A fitted model's guesses for materials that may not exist (not first-principles results)

We ran ML-r²SCAN+D3 on amorphous Sb24Si14Se62 (remark: a learned potential made the glass) and found that its energy of formation per atom is -0.28 eV atom⁻¹.
We ran ML-DFT-r2SCAN on Si and Ca on each other's sites in Ca2CoSi (Fmm2) (charge: 0) and found that its antisite pair formation energy (nearby sites) is 2.96 eV.
We ran ML-r²SCAN+rVV10 with HSE06 band edges on spinel zinc chromite (110) with a cubic strontium fluoride (110) overlayer, fit 2 and found that its VBM of SrF2 relative to ZnCr2O4 is -3.25 eV.
When a Ca-on-Zn antisite defect (CaZn) in CaZnSe2 (#160) (in the growth that favours it most) is calculated with ML-r²SCAN+rVV10 with HSE06 band edges (remark: further charges may be stable), the ΔHf (EF = E_VBM + Eg/2) is 0.38 eV.
We ran ML-DFT-r2SCAN on Hf2CuSb3 (P-4m2) and found that its rigidity modulus is 47.7 GPa.
When the (1 0 1) facet of Be2SiS4 (#4) is calculated with ML-r²SCAN+rVV10, the E_vac − E_VBM is 6.62 eV.
We ran ML-DFT-r2SCAN on the (001) surface of MgZnTe2 (P-4m2) and found that its surface energy γ is 0.38 J/m2.
We ran ML-HSE06 with spin-orbit coupling where it matters, over all directions on LiNiCo2O4 (#74) and found that its average electron effective mass is 1.51 m_0.
When Cs2CdO2 (#7) is calculated with ML-DFT-r2SCAN, the static relative permittivity is 11.2.
We ran ML-r²SCAN+rVV10 on bilayer Zr2PTe2 (remark: this method failed a lab check) and found that its reversible work of separation per unit interface area is 0.361 J/m2.
When the (0 0 1) facet of C9H4OF4 (#1) (from the bulk band edges) is calculated with ML-r²SCAN+rVV10, the E_vac − E_VBM is 6.05 eV.
When ordered InTe0.5S2.5 (#1) is calculated with ML-r²SCAN+rVV10, the predicted band gap Eg is 1.90 eV.
We ran ML-DFT-r2SCAN on LaRh3 on Cd2SeTe(001) and found that its γ_int is -0.50 J/m2.
We ran ML-HSE06+SOC on the interface of In0.625Ga0.375As0.5P0.5 with InAlP (In content 25%) on a (001) InP substrate (remark: this method failed a lab check) and found that its CBM of In0.25Al0.75P relative to In0.625Ga0.375As0.5P0.5 is 0.30 eV.
When a dilute Si impurity in zirconium (#229) is calculated with ML-DFT-r2SCAN, the dissolution energy from the elemental solute is -1.00 eV.
We ran ML-DFT-r2SCAN on a dilute W solute in In (I4/mmm) and found that its dissolution energy from the elemental solute is 3.10 eV.